Estimated by a model fitted to DFT

Compound  Space group  System  Theory  Remark  Charge-state transition level (8−/6−) referenced to the VBM [eV]
polar orthorhombic hafnium dioxide  Pca2_1  W(Hf)–Mo(Hf) complex  ML-HSE06  shallow levels aren't counted  5.77